Predictions of a model fitted to DFT for real and hypothetical materials.

With ML-r2SCAN+rVV10 with HSE06 band edges, we obtain for the interface between RuAl(110) and rutile-structured SnO2(110) an electron barrier height of -0.24 eV. Calculations on the interchange of one P atom and one Sb atom in In8P7Sb in F-43m (charge: 0) with ML-r2SCAN+rVV10 yield an energy cost of swapping two nearby atoms of -0.31 eV. Calculations on the (111) surface plane of rubidium sodium lead oxide RbNaPbO3 in P2_1/m (from the bulk band edges) with ML-r2SCAN+rVV10 yield an ionisation energy of 4.93 eV. With ML-r2SCAN+rVV10, we obtain for amorphous Sc46N25Si29 at 3.194 g/cm³ (remark: a learned potential made the glass) an elastic modulus of 206 GPa. Calculations on c-BN(110) with a BePd overlayer with ML-r²SCAN yield an interfacial energy of 3.60 J/m2. With ML-r²SCAN, we obtain for TaV2 on ZnS(001) an interfacial energy of 0.15 J/m2. With ML-r²SCAN, we obtain for amorphous Mg68Zr14Fe18 (remark: a learned potential made the glass) a mass density of 3.12 g/cm3. With ML-HSE06 + spin-orbit coupling, we obtain for In0.5Al0.5As0.875P0.125/In0.25Al0.75P on InP(001) (remark: this method failed a lab check) an E_c(second layer) - E_c(first layer) of -0.11 eV.